monoclinic InSbSe in Cm, monoclinic, Bi substitutional on Se, in the growth that favours it most / ML-r²SCAN+rVV10 with HSE06 band edges (remark: further charges may be stable) / formation energy (EF = Eg/2) 0.87 eV
orthorhombic Ag₂Ti in Pnma, orthorhombic / ML-DFT-r2SCAN / average linear thermal expansion coefficient at 300 K 15.0 ppm/K
monoclinic CrP₂O₇ in P2₁, monoclinic / ML-DFT-HSE06 / optical permittivity ε_opt 3.71
tetragonal ScAuI₆ in P4/mmm, tetragonal / ML-DFT-r2SCAN / predicted band gap Eg 0.28 eV